These calculated values have been blurred a little, so none is exact.

At the approximate hybrid DFT (HSE06) level, the binding energy of the complex (positive means attraction) for Fermi energy at the valence band edge for the hydrogen-titanium pair (H_{i}–Ti_{Hf}) in zircon-type hafnium orthosilicate is 0.03 eV.
Method: approximate hybrid DFT (HSE06); property: metastable transition level ε(+1/0) measured down from the CBM; structure: the nitrogen-germanium pair (N_{O}–Ge_{La}) in A-lanthana; value: about 3.53 eV.
Our approximate r2SCAN+rVV10 with HSE06 band edges estimate of the valence-band offset (GeH minus ZrS3) for a vertical ZrS3/GeH heterostructure of monolayers (remark: unreliable, as it has next to no gap; this method failed a lab check: barrier for holes) is about 1.75 eV.
The short answer is that the approximate HSE06+SOC E_seg relative to the bulk for P for Si in the film (site 1, with 1 Co and 4 Si as neighbours) at a contact of amorphous Co0.50Si0.50 on Si, sample 2 is -1.03 eV.
